Estimates, from a fitted model

compound | ML-estimated bulk modulus [GPa]
As2 Cu1 O7 Zn1: 69
Co1 Cs2 I4: 10.0
Co4B3 (Pnma): 260
GaScFeO4: 174
F1 Te2: 31.0
Ce1 Rh1 Si5: 119
Cd₀.₇Be₀.₃Te: 47.7
Mg1 O11 Pb3 Zr2: 161
Ga3 Nd5: 52
La2 Re9 Sb23: 109
Cu1 La1 Zn1: 56
tetragonal Cr2 Gd1 O8 Y1 (I4̄m2): 127
N1 Sn1 V2: 160
Al1 Ge2 Na1 O6: 115
Bi1 Cl2 Mg2 N1 Te1: 37.8
P12 Ru4 Tm1: 181